Estimated by a model fitted to DFT

We ran estimated r2SCAN+rVV10 on YSi2(001) (I4_1/amd)/YSi(111) (Cmcm) and found that its work of separation W_sep is 2.03 J/m².
When FeNi3(100) (Pm-3m)/Ni3Si(110) (Pm-3m) is calculated with estimated r2SCAN+rVV10, the work of separation W_sep is 4.92 J/m².
We ran estimated r2SCAN+rVV10 on Tm2O2S(0001) (P-3m1)/Bi2Te2Se(0001) (R-3m) and found that its work of separation W_sep is 0.31 J/m².
We ran estimated r2SCAN+rVV10 on Ta(110) on a NbSi2(11−21) substrate (remark: this method has passed no lab check, and failed one on pairs that react) and found that its work of separation W_sep is 4.43 J/m².